amorphous Co76Ti20Ni4
functional: ML-r2SCAN
remark: a learned potential made the glass
average distance between bonded atoms: 2.574 Å

Ge12Te2S5O5 (Fm-3m)
functional: ML-r2SCAN+rVV10
stiffness coefficient c$_{12}$: 31 GPa

S$_3$SeSn$_2$ (Pm)
functional: ML-r2SCAN+rVV10
density-of-states mass of conduction electrons: 0.80 mₑ

La4N2S3 (C2/m)
functional: ML-r2SCAN+SOC
SOC-corrected r2SCAN band gap: 1.57 eV

Ag2Zn2SiO5 (P63), (10-10) surface, from the bulk band edges
functional: ML-HSE06
electron affinity (EA): 4.67 eV

Al$_2$S$_3$ (I4$_1$/amd), H in an interstitial position (H$_{\mathrm{i}}$), at the allowed chemical potentials that minimize its formation energy
functional: ML-r2SCAN with HSE06 band edges
remark: further charges may be stable
E$_f$(q = +1, E$_F$ = E$_{VBM}$): -0.17 eV

BiFeHf (Pnma)
functional: ML-r2SCAN
Im ε$_{inter}$ at ħω = 0.75 eV: 31.5

Si$_3$Ta$_5$ (I4/mcm)
functional: ML-r2SCAN
stiffness coefficient c$_{44}$: 127.7 GPa

InNbPd$_2$S$_4$ (Ama2)
functional: ML-r2SCAN
intensity of the strongest infrared line: 382 km/mol

InMn$_2$Te$_5$V (P$\bar{3}$m1)
functional: ML-r2SCAN+rVV10
mass density: 6.03 g/cm³

As$_2$Na$_4$S$_6$Te$_3$ (C2/m)
functional: ML-r2SCAN+rVV10 and r2SCAN
average LO phonon energy: 23.9 meV

C$_4$H$_{14}$Cl$_4$N$_2$Pd (P2$_1$/c)
functional: ML-r2SCAN+rVV10 shifted to the HSE06 gap
predicted offset of the absorption onset above the band gap: 0.094 eV

AuO$_3$Sc$_2$Y (P4mm)
functional: ML-r2SCAN+rVV10
elastic modulus (E): 116 GPa

TiNbSn (Pnma)
functional: ML-r2SCAN
Im ε$_{inter}$ at ħω = 1.5 eV: 27.2

Bi$_3$La$_4$N$_2$ (C2/m)
functional: ML-r2SCAN+rVV10
Im ε$_{inter}$ at ħω = 1 eV: 6.7

amorphous Al39Pb29Sr26Nb6 oxide
functional: ML-r2SCAN+rVV10
remark: a learned potential made the glass
average distance between bonded atoms: 2.230 Å

CuGe$_2$RhSr$_2$ (P$\bar{6}$m2)
functional: ML-r2SCAN
Im ε$_{inter}$ at ħω = 3 eV: 5.65

Co$_8$O$_{21}$Sr$_8$ (Pm)
functional: ML-r2SCAN+U
max. atomic-sphere spin moment m$_s$: 2.94 μB

Ag$_3$Ho$_4$NaTe$_8$ (R3m)
functional: ML-r2SCAN+rVV10
first moment of the normalized phonon density of states: 96 cm⁻¹

TiCo2Zn (Fm-3m)
functional: ML-r2SCAN
abs((N_↑ − N_↓)/(N_↑ + N_↓)) at E$_F$: 0.0 %

CoCuTe$_2$ (P3m1)
functional: ML-r2SCAN+rVV10
solar-weighted absorptance of an optically thick sample: 50.6 %

Cu$_3$HgSr$_2$ (Fmmm)
functional: ML-r2SCAN
C$_{abs}$/V of a small sphere in water (700–1350 nm): 8.07 μm²/μm³

Ba3As2S7 (C2/c), at 300 K
functional: ML-r2SCAN+rVV10
lattice thermal diffusivity: 0.58 mm²/s

Mg$_3$Ni$_2$Si (R$\bar{3}$m)
functional: ML-r2SCAN
Im ε$_{inter}$ at ħω = 1.5 eV: 26.9